Task: estimate the ML-r²SCAN result for InPbTe (space group R-3m).
Answer: 700–1350 nm absorption cross section per volume of a sphere in water in the small-particle limit 1.8 μm²/μm³

Task: estimate the ML-r²SCAN result for Cu2Ca2SrP5F (space group Amm2).
Answer: 700–1350 nm absorption cross section per volume of a sphere in water in the small-particle limit 6.8 μm²/μm³

Task: estimate the ML-r²SCAN result for Nd2Zr6Sn2Ge2O3 (space group I4/mmm).
Answer: 700–1350 nm absorption cross section per volume of a sphere in water in the small-particle limit 7.3 μm²/μm³

Task: estimate the ML-r²SCAN result for Y6C2PSe3 (space group C2/m).
Answer: 700–1350 nm absorption cross section per volume of a sphere in water in the small-particle limit 5.4 μm²/μm³

Task: estimate the ML-r²SCAN result for Hf9Zn2Au (space group P4/mmm).
Answer: 700–1350 nm absorption cross section per volume of a sphere in water in the small-particle limit 3.8 μm²/μm³

Q: What does ML-r²SCAN give for Sr3In8NiB4Rh8 (space group R3m)?
A: The 700–1350 nm absorption cross section per volume of a sphere in water in the small-particle limit is 6.0 μm²/μm³.

Task: estimate the ML-r²SCAN result for AgFe2 (space group Pmma).
Answer: 700–1350 nm absorption cross section per volume of a sphere in water in the small-particle limit 5.1 μm²/μm³

Task: estimate the ML-r²SCAN result for Pt4HfB (space group P6/mmm).
Answer: 700–1350 nm absorption cross section per volume of a sphere in water in the small-particle limit 4.4 μm²/μm³

Task: estimate the ML-r²SCAN result for Ti6PN3 (space group P21/m).
Answer: 700–1350 nm absorption cross section per volume of a sphere in water in the small-particle limit 4.7 μm²/μm³

Q: What does ML-r²SCAN give for La2Pd4GaSb3 (space group P-4m2)?
A: The 700–1350 nm absorption cross section per volume of a sphere in water in the small-particle limit is 8.4 μm²/μm³.

Task: estimate the ML-r²SCAN result for BiSnIn5 (space group P4/mmm).
Answer: 700–1350 nm absorption cross section per volume of a sphere in water in the small-particle limit 1.7 μm²/μm³

Q: What does ML-r²SCAN give for GaCu4Y (space group Cmmm)?
A: The 700–1350 nm absorption cross section per volume of a sphere in water in the small-particle limit is 3.0 μm²/μm³.

Task: estimate the ML-r²SCAN result for Cr3Ru3Ti2 (space group Pmmm).
Answer: 700–1350 nm absorption cross section per volume of a sphere in water in the small-particle limit 3.4 μm²/μm³

Q: What does ML-r²SCAN give for Rh2Pd16Cu2V (space group P-31m)?
A: The 700–1350 nm absorption cross section per volume of a sphere in water in the small-particle limit is 2.5 μm²/μm³.

Task: estimate the ML-r²SCAN result for Hf24As8P3N21 (space group Cmcm).
Answer: 700–1350 nm absorption cross section per volume of a sphere in water in the small-particle limit 3.1 μm²/μm³

Task: estimate the ML-r²SCAN result for Rh3Pt3Ga4Zr6Th6 (space group Pm).
Answer: 700–1350 nm absorption cross section per volume of a sphere in water in the small-particle limit 4.3 μm²/μm³